# Machine-learning estimates for known or invented materials (not calculations)

- Ag2MgSiTe4 (#121), cobalt dopant on a magnesium site: ML-r2SCAN+rVV10 with HSE06 band edges (remark: further charges may be stable) donor level (+1/0) above Ev 0.01 eV
- SrMnS2 (#62): ML-r2SCAN electron band mass 1.17 m0
- YMgGa4 (#164): ML-r2SCAN plasma frequency ωp 4.67 eV
- Os(0001) in contact with valentinite-structured Sb2O3(100): ML-r2SCAN+rVV10 with HSE06 band edges Schottky barrier to the conduction band 1.35 eV
- Tl3O4 (#227): ML-r2SCAN modulus of elasticity in shear 26.3 GPa
- La2AuGe2 (#141): ML-r2SCAN modulus of elasticity in shear 33.9 GPa
- ScB2/Si(110) Schottky contact, with interfacial Te: ML-r2SCAN with HSE06 band edges (remark: this method failed a lab check) Schottky barrier to the conduction band 0.28 eV
- NpCr2Ge2 (Immm), neutral Ge vacancy, Ge-rich: ML-PBEsol defect formation enthalpy ΔHf 2.55 eV
- VCrGaC (#164): ML-r2SCAN formation energy -0.33 eV/atom
- amorphous (HfO2)0.628(Nb2O5)0.163(ZrO2)0.209: ML-r2SCAN+rVV10 (remark: a learned potential made the glass) modulus of elasticity 126 GPa
- C9H8S3 (#19), neutral vacant hydrogen site, H-rich: ML-r2SCAN+rVV10 defect formation enthalpy ΔHf 1.57 eV
- Hf5Ta3W4C12 (#12), neutral vacant carbon site, C-rich: ML-r2SCAN defect formation enthalpy ΔHf 0.08 eV
- MgCd4S5 (I-4), Ge on Mg's site: ML-r2SCAN+rVV10 with HSE06 band edges (remark: further charges may be stable) donor level (+1/0) above Ev 1.58 eV
- amorphous (In2O3)0.515(TeO2)0.303(SiO2)0.136(ZrO2)0.045: ML-r2SCAN+rVV10 (remark: a learned potential made the glass) volumetric mass density 6.14 g cm⁻³
- Sc6Ni16Si7 (Fm-3m), (110) surface: ML-r2SCAN specific surface energy 2.04 J/m^2
- Ti2CCl2/single-layer TiS3 junction: ML-r2SCAN+rVV10 with HSE06 band edges (remark: this method failed a lab check) Schottky barrier to the conduction band 0.33 eV
- AgScO2(01-12)/BPO4(100) heterojunction: ML-r2SCAN+rVV10 with HSE06 band edges barrier height for holes going from the film to the substrate 4.23 eV
- La3ErSn2Mo2O14 (#143), molybdenum-on-tin antisite: ML-r2SCAN with HSE06 band edges (remark: further charges may be stable; 4f levels left out) donor level (+1/0) above Ev 1.39 eV
- ZnGa2S4(100)/zinc-blende ZnPo(100) heterojunction: ML-r2SCAN+rVV10 with HSE06 band edges barrier height for holes going from the film to the substrate -2.12 eV
- amorphous (Ta2O5)0.418(GeO2)0.582: ML-r2SCAN+rVV10 (remark: a learned potential made the glass) formation energy E_f -2.53 eV/atom
- N in Al at 800 K: ML-r2SCAN grain boundary segregation free energy -0.32 eV
- Hg0.625Mg0.375Se/In0.5625Al0.4375Sb heterojunction, (001) orientation, at the in-plane lattice constant of InAs0.8125Sb0.1875: ML-HSE06 with spin–orbit coupling (remark: this method failed a lab check) barrier height for electrons going from the first layer to the second layer 1.21 eV
- MgCdSi2P4 (#82), chromium dopant on a magnesium site: ML-r2SCAN with HSE06 band edges (remark: further charges may be stable) acceptor level (0/−1) above Ev 1.76 eV
- LiSiB6 (#64), vacant silicon site, in the growth that favours it most: ML-r2SCAN with HSE06 band edges (remark: further charges may be stable) defect formation energy at mid-gap 3.32 eV
- amorphous (TiO2)0.58(TeO2)0.42: ML-r2SCAN+rVV10 (remark: a learned potential made the glass) modulus of elasticity 72 GPa
- GeMo2O6 (P-1), at 300 K: ML-r2SCAN+U isotope-pure lattice thermal conductivity (LTC) 23.2 W/m-K
- amorphous Sb49Sr38Al13 oxide: an ML model of a learned potential volumetric mass density 4.35 g cm⁻³
- Sr2AuAg (#38): ML-r2SCAN plasma frequency ωp 4.35 eV
- WSeS (R3m), Ho on W's site: ML-HSE06 (remark: further charges may be stable; 4f levels left out) donor level (+1/0) above Ev 0.01 eV
- Cd0.9375Mg0.0625Se0.25Te0.75/Zn0.25Cd0.5625Mg0.1875Te on CdTe(001): ML-HSE06 with spin–orbit coupling (remark: this method failed a lab check) barrier height for holes going from the first layer to the second layer -0.03 eV
- RhSn2 on AlN(10-10): ML-r2SCAN with HSE06 band edges (remark: this method failed a lab check) Schottky barrier to the conduction band 2.93 eV
- Ti2TlN (Cmcm): ML-r2SCAN bulk modulus B 132 GPa